ML-r2SCAN+U predicts that a pair of Ni_Pd and Pd_Ni antisite defects in NiPdF6 in R-3 (charge: 0) has an energy cost of swapping two nearby atoms of 2.06 eV.

ML-HSE06 predicts that a Pd-on-Li substitution (Pd_Li) in C3H6LiO7P in P-1 (remark: further charges may be stable) has an E(1+/0) - E_VBM of 2.79 eV.

ML-r2SCAN+rVV10 with HSE06 band edges gives barium tungstate (001) on top of Mg3Nb6O11(0001) a valence band offset ΔEv (positive if lower in Mg3Nb6O11) of -4.78 eV.

ML-r2SCAN+rVV10 with HSE06 band edges predicts that Sr3P4(110) on top of lithium sulfide (110), fit 2 has a valence band offset ΔEv (positive if lower in Li2S) of 1.91 eV.

ML-r2SCAN predicts that Mg3Si in I4/mmm has an E_form of 0.04 eV atom⁻¹.

ML-r2SCAN predicts that Pt2NiGe in Fmmm has an estimated bandgap of 0.00 eV.

ML-r2SCAN gives Ho6NpO12 in R-3 an E_form of -3.83 eV atom⁻¹.

ML-r2SCAN+rVV10 gives a single cobalt impurity atom in Bi in R-3m a ΔH_sol (elemental solute reference) of 2.28 eV.